Estimates for ideal, clean interfaces

Compound  Method  Remark  Work of separation [J/m²]
CuAu (101)/monazite-type LaPO4 (010) interface  ML-predicted r2SCAN+rVV10  this method failed a lab check: a work of adhesion's change between two substrates  0.53
Ti2InN (10-10) [P6_3/mmc] deposited on BaS (100) [Fm-3m]  ML-predicted r2SCAN+rVV10  this method failed a lab check: work of separation  0.36
YB12 (111) [Fm-3m] deposited on BeO (0001)A [P6_3mc]  ML-predicted r2SCAN+rVV10  this method failed a lab check: work of separation  3.17
P63/mmc TaS2(0001) on Pnma Nb2C(100)  ML-predicted r2SCAN+rVV10  -  2.51